Properties predicted by machine learning for possibly hypothetical materials (not simulated directly):

## C35H38O5 (R-3c, rhombohedral)
ML-r2SCAN+rVV10 results
mean electron mass: 11.3 electron masses

## CuCsBrCl (Cmcm, orthorhombic)
ML-r2SCAN+rVV10 results
mean electron mass: 0.36 electron masses

## trigonal zirconium tungstate
ML-r²SCAN results
mean electron mass: 1.04 electron masses

## SnTl2Cl5 (I4mm, tetragonal)
ML-r2SCAN+rVV10 results
mean electron mass: 0.90 electron masses

## Sc2Tb2BaO7 (P4_2/mnm, tetragonal)
ML-r2SCAN+rVV10 results
mean electron mass: 1.11 electron masses

## ZnMn2Ti5MgO16 (C2/c, monoclinic)
ML-r2SCAN+U results
mean electron mass: 5.0 electron masses

## LiBH3F (C2/c, monoclinic)
ML-r²SCAN results
mean electron mass: 0.90 electron masses

## RbTaSn2PoSe4 (P21)
ML-r2SCAN+rVV10 results
mean electron mass: 0.70 electron masses

## NpBr2Cl2 (Cmmm, orthorhombic)
ML-r2SCAN+rVV10 results
mean electron mass: 8.3 electron masses

## W2Cr2O9 (P2_1/c, monoclinic)
ML-r²SCAN results
mean electron mass: 1.69 electron masses

## VBiRa2O6 (C2, monoclinic)
ML-r²SCAN results
mean electron mass: 2.68 electron masses

## C16H11Se2OP (P-1, triclinic)
ML-r2SCAN+rVV10 results
mean electron mass: 4.9 electron masses